| crystal | symmetry | case | theory | remark | result |
|---|---|---|---|---|---|
| TiAlN2(001) [P4/mmm] [rock salt (100)]/Be2C(111) [Fm-3m] | - | - | ML-r2SCAN+rVV10 | this method failed a lab check | interface separation energy 1.72 J m-2 |
| Ta2CoAl3 | P6_3/mmc | - | ML-DFT-r2SCAN | - | estimated band-gap energy 0.00 eV |
| ScB2 on an AlGaSb2(001) substrate | - | - | ML-DFT-r2SCAN | - | interfacial energy σ 1.28 J m-2 |
| amorphous Ti86B14 oxide | - | - | ML-r2SCAN+rVV10 | a learned potential made the glass | material density 3.69 g cm⁻³ |
| Y3Tl5S12 | Ia-3d | - | ML-DFT-r2SCAN | - | E_f -1.01 eV atom⁻¹ |
| Hg3ZnSe4 | I-42m | (001) face | ML-DFT-r2SCAN | - | surface energy γ 0.18 J m-2 |
| NiV2O4 | I4_1/a | - | ML-PBEsol+U | - | high-frequency relative permittivity 6.63 |
| β-(Al0.625Ga0.375)2O3/β-(Al0.75Ga0.25)2O3 heterostructure on β-Al0.75Ga1.25O3(010) | - | - | an ML model of a dielectric-dependent hybrid + SOC | this method failed a lab check | conduction band lineup (β-Al1.5Ga0.5O3 measured from β-Al1.25Ga0.75O3) 0.19 eV |
| B2SeS2 | I4_1md | (001) face | ML-RPBE | - | energy of hydrogen adsorption with the revised Perdew–Burke–Ernzerhof (RPBE) functional 0.29 eV |
| CuInSi2As4 | I-4 | (211) face | ML-DFT-r2SCAN | - | surface energy γ 0.76 J m-2 |
| CsPrSe2 | R-3m | temperature: 300 | ML-r2SCAN+rVV10 | - | isotropic average of the lattice thermal conductivity tensor at 300 K without isotopic disorder (phonon Boltzmann equation, r2SCAN meta-GGA) 2.72 W m-1 K-1 |
| Sc2Te3(001) [Fddd]/HoNiSb(110) [F-43m] junction | - | - | ML-r2SCAN+rVV10 with HSE06 band edges | 4f levels left out | valence band lineup (Sc2Te3 measured from HoNiSb) -0.04 eV |
| Ce | Pm-3n | dilute Sr solute | ML-DFT-r2SCAN | - | solution energy E_sol (elemental solute reference) 1.13 eV |
| Sc3Pt4Ge6 | P2_1/m | (30-1) face | ML-DFT-r2SCAN | - | workfunction 4.39 eV |
| Rb3KZn2Sn2 | Pm | Cu_Zn center | ML-DD-RSH-CAM | further charges may be stable | E(0/-) - E_VBM 0.85 eV |
| Al0.5625Ga0.4375As/Al0.875Ga0.125As0.3125Sb0.6875 on In0.875Al0.125As(001) | - | - | ML-HSE06 + SOC | this method failed a lab check | valence band lineup (Al0.5625Ga0.4375As measured from Al0.875Ga0.125As0.3125Sb0.6875) -0.13 eV |
| Ba2Sr2Ni2MoWO12 | P1 | (110) face | ML-r2SCAN+U | - | VBM depth below vacuum 4.86 eV |
| Ti2Ga3Fe2B2Ru7Rh2 | P1 | - | ML-DFT-PBEsol | - | electrical resistivity at 300 K 64 μΩ cm |
| FeB4 | Immm | Va_B^0 center, at the B-rich extreme | ML-DFT-r2SCAN | - | formation enthalpy 0.64 eV |
| CoRhAl2 | I4/mmm | Va_Co^0 center, at the Co-rich extreme | ML-DFT-r2SCAN | - | formation enthalpy 0.88 eV |
| HfNbPd2 | I4/mmm | (101) face | ML-DFT-r2SCAN | - | workfunction 4.02 eV |
| AgBaCdInSe4 | I-4 | - | ML-DD-RSH-CAM with spin-orbit coupling | - | estimated band-gap energy 1.78 eV |
| Ca on an AlAs(110) substrate | - | - | ML-DFT-r2SCAN | - | interfacial energy σ -2.27 J m-2 |
| CuGaSeS | Pmm2 | - | ML-DFT-r2SCAN | - | optical dielectric constant calculated with r2SCAN 8.5 |